Machine-learning estimates, not calculations

When a film of h-YInO3 (10-10) on cubic CaTe (100) is calculated with estimated r2SCAN+rVV10, the ideal work of separation (W_sep) is 1.46 J/m2. When a film of tetragonal MnIr (101) on orthorhombic PtGe2 (110) is calculated with estimated r2SCAN+rVV10, the ideal work of separation (W_sep) is 2.73 J/m2. When a film of hexagonal WC (11-20) on A15 W (110) is calculated with estimated r2SCAN+rVV10, the ideal work of separation (W_sep) is 5.66 J/m2. When a Rh (001)/AlN (11−20) stack is calculated with estimated r2SCAN+rVV10 (remark: this method failed its lab check), the separation work is 2.7 J/m2. When a film of tetragonal Mo2N (100) on tetragonal Ni2B (101) is calculated with estimated r2SCAN+rVV10, the ideal work of separation (W_sep) is 3.72 J/m2. We ran estimated r2SCAN+rVV10 on a film of face-centered cubic Al (110) on face-centered cubic Pd (100) and found that its ideal work of separation (W_sep) is 4.95 J/m2. When a film of NaCl-type PaN (100) on rhombohedral SbI3 (01-12) is calculated with estimated r2SCAN+rVV10 (remark: this method failed a lab check: work of separation), the ideal work of separation (W_sep) is 1.73 J/m2. We ran estimated r2SCAN+rVV10 on a film of orthorhombic CaAg (001) on tetragonal Ti5Te4 (110) and found that its ideal work of separation (W_sep) is 1.01 J/m2. When a Na (110)/BiOCl (001) stack is calculated with estimated r2SCAN+rVV10 (remark: this method failed a lab check: a work of adhesion's change between two substrates), the separation work is 0.64 J/m2. We ran estimated r2SCAN+rVV10 on Im-3m Mo(110) on P4/mmm TiAlN2(001) [rock salt (100)] and found that its ideal work of separation (W_sep) is 3.25 J/m2. We ran estimated r2SCAN+rVV10 on Fm-3m Ni(100) on Im-3m Ta(110) and found that its ideal work of separation (W_sep) is 5.23 J/m2. When a film of orthorhombic PdGe (101) on orthorhombic K2PtS2 (011) is calculated with estimated r2SCAN+rVV10 (remark: this method failed a lab check: work of separation), the ideal work of separation (W_sep) is 0.69 J/m2.